At the ML-r2SCAN+rVV10 level, tetragonal Ag<sub>3</sub>SiTe<sub>4</sub> (No. 123) shows a modulus of rigidity of 19.1 GPa.
At the ML-r2SCAN+rVV10 level, orthorhombic InTaBa<sub>3</sub>Sb<sub>2</sub>S<sub>12</sub> (No. 57) shows a modulus of rigidity of 21.2 GPa.
At the ML-r2SCAN+U level, monoclinic PaCrO<sub>4</sub> (No. 12) shows a modulus of rigidity of 77 GPa.
According to ML-r2SCAN+U, tetragonal GeAs<sub>3</sub>Rh<sub>2</sub>F<sub>15</sub> (No. 99) has a modulus of rigidity of 10.3 GPa.